Machine-learning estimates, not calculations

Pd (111)/ZrB₂ (0001) was studied in ML-predicted r2SCAN+rVV10, where its work of separation equals 5.5 J/m².